compound  symmetry  theory  ε_∞
cadmium metatitanate (CdTiO₃)  I2₁2₁2₁  ML-HSE06  4.87